Machine-learning estimates, not calculations

Task: estimate the estimated r2SCAN+rVV10 result for hexagonal LaZn<sub>5</sub> (10-10) on a hexagonal CuS (0001) substrate.
Answer: ideal work of separation 2.3 J m⁻²

Task: estimate the estimated r2SCAN+rVV10 result for rhombohedral KNdS<sub>2</sub> (10-14) on a zinc-blende AlSb (100) substrate.
Answer: ideal work of separation 0.8 J m⁻²

Q: What does estimated r2SCAN+rVV10 give for tetragonal Nb<sub>5</sub>Si<sub>3</sub> (100) on a tetragonal HfO<sub>2</sub> (001) substrate (remark: this method failed a lab check: work of separation)?
A: The ideal work of separation is 2.1 J m⁻².

Task: estimate the estimated r2SCAN+rVV10 result for tetragonal Sn (100) on a trigonal MgBr<sub>2</sub> (0001) substrate (remark: this method failed a lab check: work of separation).
Answer: ideal work of separation 0.3 J m⁻²

Task: estimate the estimated r2SCAN+rVV10 result for monoclinic NbTe<sub>2</sub> (10-1) on a hexagonal Ru<sub>7</sub>B<sub>3</sub> (10-10) substrate.
Answer: ideal work of separation 2.2 J m⁻²

Q: What does estimated r2SCAN+rVV10 give for hexagonal MgTe (10-10) on a cubic RbCaF<sub>3</sub> (100) substrate?
A: The ideal work of separation is 0.7 J m⁻².

Q: What does estimated r2SCAN+rVV10 give for wurtz-stannite Cu<sub>2</sub>CdSiS<sub>4</sub> (010) on an α-Li<sub>3</sub>N (11-20) substrate?
A: The ideal work of separation is 1.6 J m⁻².

Q: What does estimated r2SCAN+rVV10 give for tetragonal Hf<sub>2</sub>Si (101) on a cubic CaSe (100) substrate (remark: this method failed a lab check: work of separation)?
A: The ideal work of separation is 1.2 J m⁻².